Estimates for ideal, clean interfaces

- FeSe₂(001) (Pnnm)/K₂SiF₆(111) (Fm3̄m): ML-r2SCAN+rVV10 work of separation 0.3 J/m²